Source of all values: a machine-learned model estimating the named method's output, not calculations or measurements. Some random noise has been added.

[ML-r²SCAN] The work of adhesion (energy per area to part the interface into relaxed surfaces, leaving the impurity where the energy is lower) for Sn(100) on YB6(111) (calcium hexaboride structure) with chlorine impurities at 2.6e14 cm⁻² between them (remark: not checked against measurements) is 0.2 J m-2.
As for the Ag(001)/ZnO(10-10) (wurtzite structure) stack with a sheet density of 1.1e15 hydrogen atoms per cm² between the layers (remark: this method failed a lab check: a work of adhesion's change between two substrates), the relaxed film-substrate work of separation with ML-r2SCAN+rVV10 comes out at 1.0 J m-2.
According to ML-r2SCAN+rVV10, the film-substrate work of separation (including relaxation, with the impurity remaining on the surface where it is more stable) for Li2O(110) (antifluorite structure) covered first with zirconium at 13.6 atoms per nm² and then with Pt(001) (remark: this method failed a lab check: a work of adhesion's change between two substrates) equals 0.63 J m-2.
For the CuAu(101)/Nb2C(01-11) (anti-CdI2 structure) stack with 3.8 atoms of oxygen per square nanometre between the layers (remark: this method has passed no lab check, and failed one on pairs that react), we find the ML-r2SCAN+rVV10 relaxed work of separation to be 1.51 J m-2.
In the ML-r²SCAN description of an overlayer of Co(0001) on TaN-terminated Ta2N(-12-11) (ε-Fe2N structure) with 11.8 atoms of hydrogen per square nanometre at the buried interface (remark: not checked against measurements), the work of separation (relaxed separated slabs minus the joined interface, per unit area, with the impurity on its preferred side) is 3.2 J m-2.
The ML-r²SCAN number for the relaxed work of separation of Pt(111) on Nb2O5(111) (B-type pentoxide structure) with boron at 8.9 atoms per nm² where the two meet (remark: not checked against measurements) is 1.3 J m-2.
The ML-r²SCAN value of the relaxed separation energy per unit area for the Cu(111)/TiSi-terminated Ti5Si3(0001) (Mn5Si3 structure) junction incorporating 8.4 atoms of carbon per square nanometre (remark: not checked against measurements) is 2.10 J m-2.
For Nb(110) in contact with Ti2N(111) (anti-rutile structure) across an interface containing carbon at 13.2 atoms per nm² (remark: this method has passed no lab check, and failed one on pairs that react), we find the ML-r2SCAN+rVV10 relaxed interfacial work of separation to be about 3.0 J m-2.
We report the ML-r²SCAN work of separation after relaxation for Fe(110) on NiGe(210) (MnP structure) with 1/4 ML of oxygen between them (remark: not checked against measurements) as 2.09 J m-2.
The predicted interfacial work of separation (both surfaces relaxed, impurity retained by the one that binds it more strongly) for In(101) on LiNbO3(11-20) (lithium niobate structure) with 4.9 atoms/nm² of hydrogen where the two meet (remark: not checked against measurements), using ML-r²SCAN, is 0.58 J m-2.
The relaxed interfacial work of separation for Al3Sc(111) on Sn-terminated Zr2SnC(0001) (211 MAX structure) with 1/2 ML of boron between them (remark: not checked against measurements), according to ML-r²SCAN, is 1.2 J m-2.
If you need the relaxed interfacial work of separation for Rh(111)/LaAlO3(10-14) (rhombohedral perovskite structure) with a sheet density of 4.9e14 boron atoms per cm² between film and substrate (remark: this method failed a lab check: a work of adhesion's change between two substrates), ML-r2SCAN+rVV10 gives 1.9 J m-2.
The separation energy per unit area (after relaxation, impurity kept on the side that minimizes the energy) that ML-r2SCAN+rVV10 assigns to LiGaO2(010) (β-NaFeO2 structure) covered first with 0.15 ML of fluorine and then with Rh(111) (remark: this method failed a lab check: a work of adhesion's change between two substrates) is about 1.58 J m-2.
